Estimates, from a fitted model

For each compound: ML-estimated static dielectric constant; ML-estimated heat of formation [eV/atom]; ML-estimated Hill shear modulus [GPa]; ML-estimated volume per atom [Å³]; ML-estimated bulk modulus K [GPa]
Ag2B2Se10TeYb2, 14.4, -0.66, 14.7, 23.3, 40